Approximate values from a learned model for known or invented materials

* Ca2Lu2Si2O9(100) (P2_1/c, monoclinic): ML-DFT (r2SCAN) surface energy γ 1.08 J/m2
* KAgBe3(101) (I4mm, tetragonal): ML-DFT (r2SCAN) surface energy γ 0.52 J/m2
* Rb6CaBr8(0001) (R-3, rhombohedral): ML-r2SCAN+rVV10 surface energy γ 0.21 J/m2
* RbTaO2F2(100) (Pbcm, orthorhombic): ML-DFT (r2SCAN) surface energy γ 0.29 J/m2
* Pb15GeS32(011) (P1, triclinic): ML-DFT (r2SCAN) surface energy γ 0.23 J/m2
* cobalt monoaluminide(111) (P2_13, cubic): ML-DFT (r2SCAN) surface energy γ 2.36 J/m2
* Co4Sn3Pt (P63/mmc), (11-23) surface: ML-DFT (r2SCAN) surface energy γ 1.35 J/m2
* V5InC2 (Immm), (011) surface: ML-DFT (r2SCAN) surface energy γ 2.27 J/m2
* Li2CaP2 (I4/mmm), (001) surface: ML-DFT (r2SCAN) surface energy γ 0.69 J/m2
* Co5Au2Ga2(101) (I4/mmm, tetragonal): ML-DFT (r2SCAN) surface energy γ 1.50 J/m2
* La8Sc8SbAsTe12S8Br2(100) (P1, triclinic): ML-DFT (r2SCAN) surface energy γ 0.55 J/m2
* NaTe2O5(100) (Cmcm, orthorhombic): ML-DFT (r2SCAN) surface energy γ 0.25 J/m2